# ML estimates for known or invented materials (not calculations)

formula & symmetry & case & method & remark & result \\
\hline
GeO2-TiO2 glass (35 mol% TiO2, balance GeO2) & - & - & an ML model of a learned potential & - & specific mass 3.52 g/cm^3 \\
baryte (BaSO4) & - & Ba-site Y, optimal growth conditions for forming the defect & ML-r2SCAN with HSE06 band edges & further charges may be stable & defect formation energy at mid-gap 1.38 eV \\
interface of BaZr0.75Ti0.25O3 with potassium tantalate on KTaO3(001) & - & - & an ML model of a dielectric-dependent hybrid+SOC & this method failed a lab check & valence band step from KTaO3 to BaZr0.75Ti0.25O3 -0.02 eV \\
rhombohedral Na3Ga3SnO8 & R-3m & - & ML-HSE & - & estimated band gap 4.77 eV \\
SiMgTi & P-6m2 & (10-10) surface & ML-r²SCAN & - & surface energy γ 1.22 J/m^2 \\
orthorhombic SiAs2 & Pbam & H interstitial & an ML model of the study of a defect (r2SCAN+rVV10, against HSE06's band edges) & further charges may be stable & defect formation energy (DFE) with E_F at the center of the band gap, under defect-favoring growth conditions 1.64 eV \\
monoclinic LuNiS4 & C2/c & Ni and Lu on each other's sites, charge: 0 & ML-r²SCAN & - & antisite pair formation energy (nearby sites) 2.32 eV \\
orthorhombic Ba3Tl3SeS2Br3 & C2221 & - & ML-r2SCAN+rVV10 & - & electron effective mass 0.63 m₀ \\
MgPt2Zn20 & Fd-3m & (110) surface & ML-r²SCAN & - & surface energy γ 1.13 J/m^2 \\
Pnnm CuSe2(001) on P-31m Li2ZrF6(10-11) & - & - & ML-r2SCAN+rVV10 with HSE06 band edges & this method failed a lab check & electron injection barrier 2.60 eV \\
monoclinic TlNbO4 & P2/c & - & ML-r²SCAN & - & bulk modulus K 148 GPa \\
arsenopyrite-type RhSb2 & - & H interstitial & ML-r2SCAN with HSE06 band edges & further charges may be stable & (+1/0) donor level above the valence band 0.16 eV \\
diplatinum silicide on a β-Ga2O3 (010) substrate & - & - & ML-r²SCAN & - & specific interface energy γ_i 1.10 J/m^2 \\
cobalt disilicide on a gallium phosphide (100) substrate & - & - & ML-r²SCAN & - & specific interface energy γ_i 1.40 J/m^2 \\
1L platinum ditelluride/1T-TaS2 interface & - & - & ML-r2SCAN+rVV10 with HSE06 band edges & this method failed a lab check & electron injection barrier 0.84 eV \\
amorphous Al84B11Se5 oxide & - & - & ML-r2SCAN+rVV10 & a learned potential made the glass & gravimetric density 3.19 g/cm^3 \\
amorphous Ca0.5P0.5O1.5N0.17 on GaN & - & - & ML-r2SCAN with hybrid band edges & a learned potential made the glass; this method failed a lab check & conduction band step from GaN to Ca0.5P0.5O1.5N0.17 3.31 eV \\
Lu2O3/Al2O3-doped Ta2O5 glass (21 mol% Lu2O3 and 3 mol% Al2O3) & - & - & ML-r2SCAN+rVV10 & a learned potential made the glass & elastic modulus 94 GPa \\
cubic YbRh3 & Pm-3m & - & ML-r²SCAN & - & bulk modulus K 180 GPa \\
SiO2-B2O3-ZrO2-SrO glass (molar ratio 62.3:19.8:9.6:8.4) & - & - & ML-r2SCAN+rVV10 & a learned potential made the glass & energy of formation ΔE_f -2.92 eV atom⁻¹ \\
tetragonal Zr4Be3Zn3O14 & P-421m & - & ML-r²SCAN & without LO-TO splitting & highest-frequency Γ mode without LO–TO splitting 891 cm^-1 \\
interface of Hg0.125Mg0.875Te with Zn0.375Cd0.5625Mg0.0625Te on CdTe(001) & - & - & ML-HSE06+SOC & this method failed a lab check & conduction band step from Hg0.125Mg0.875Te to Zn0.375Cd0.5625Mg0.0625Te -0.42 eV \\
tetragonal CaGaP & P4/nmm & - & ML-r²SCAN & - & estimated band gap 0.00 eV \\
GeO2/ZrO2-doped HfO2 glass (5 mol% GeO2 and 2 mol% ZrO2) & - & - & ML-r2SCAN+rVV10 & a learned potential made the glass & gravimetric density 9.20 g/cm^3 \\